Estimated by a model fitted to DFT

Compound	Space group	System	Functional	Migration barrier [eV]
SnO2	P42/mnm	Pt migration by the interstitial mechanism, rutile, charge +1	ML-predicted DFT-r2SCAN	0.65
zinc-blende gallium monophosphide	-	diffusion of interstitial Lu, +1 charge state	surrogate DFT-r2SCAN	1.53
4H-carborundum	-	diffusion of Si-site N via Si vacancies, neutral	ML-estimated DFT-r2SCAN	6.52
wurtzite zinc monoxide	-	diffusion of interstitial As, +1 charge state	surrogate DFT-HSE06	1.01